Estimates, from a fitted model

# ML-estimated band gap [eV]; ML-estimated θ_D [K]; ML-estimated enthalpy of formation ΔH_f [eV/atom]; ML-estimated melting temperature [kelvins]
Bi<sub>0.77</sub>Sb<sub>0.23</sub>SeI: 1.35 129 -0.34 786
CaFFeS: 1.78 363 -2.30 1522
Cs<sub>6</sub>I<sub>4</sub>Se: 3.92 116 -1.65 905
Bi<sub>2</sub>La<sub>4</sub>S<sub>10</sub>Sn: 1.56 243 -1.61 1525
BRhS<sub>0.3</sub>O<sub>2.7</sub>: 2.05 533 -1.69 1435
TaCrH9C5O4: 2.73 314 -0.69 590
Ba<sub>0.08</sub>Sn<sub>0.92</sub>Br<sub>2</sub>: 3.25 132 -0.98 565
Ca2.97Ba0.03AlS4Br: 4.15 320 -2.12 1563
Tl<sub>2</sub>SnAs<sub>2</sub>Se<sub>5.57</sub>S<sub>0.43</sub>: 1.20 150 -0.30 666
Zn0.91Cd0.09Te: 2.20 218 -0.59 1416
Eu<sub>4</sub>Ni<sub>2</sub>O<sub>14</sub>PtW<sub>2</sub>: 1.75 357 -2.51 1728
Cu<sub>2</sub>Se<sub>4</sub>SiTl [P3<sub>2</sub>21]: 1.67 211 -0.40 968
Ag<sub>2</sub>Br<sub>4</sub>Cd: 3.08 112 -0.76 607
CoEu<sub>2</sub>Ge<sub>2</sub>OSe<sub>6</sub>: 1.74 205 -1.22 1187
ErI<sub>3</sub>Rb: 1.39 112 -1.60 951
Na₄CoB₁₂O₂₄: 3.06 482 -2.45 979
BiSe<sub>3</sub>Y: 0.61 195 -1.17 1366
Be₂InAgS₄: 2.94 332 -0.83 1415
SrGe<sub>0.9</sub>Sn<sub>0.1</sub>S<sub>2</sub>: 2.18 262 -1.34 1180
Sn<sub>0.99</sub>Ge<sub>0.01</sub>Se [Pnma]: 0.88 190 -0.45 1038
Ba<sub>2</sub>O<sub>7</sub>Ta<sub>2</sub>: 4.04 354 -3.31 1956
Na<sub>0.4</sub>K<sub>0.6</sub>TaP<sub>2</sub>O<sub>8</sub>: 4.40 367 -2.70 1372
As<sub>2</sub>F<sub>7</sub>Rb: 5.78 191 -2.40 436
Nb2Cu3AsSe11: 1.09 207 -0.46 989